Estimates for ideal, clean interfaces

fcc aluminum (111)/bcc lithium (110) | estimated r²SCAN+rVV10 | work per unit area to separate the interface into two free surfaces: 1.43 J/m²
tetragonal strontium hydride chloride (001)/cubic indium antimonide (100) | estimated r²SCAN+rVV10 | work per unit area to separate the interface into two free surfaces: 0.2 J/m²